A fitted model's guesses for known or invented materials (not calculations)

When 2L-SrHCl is calculated with ML-r²SCAN+rVV10 (remark: this method failed a lab check), the separation energy per unit area is 0.374 J/m2.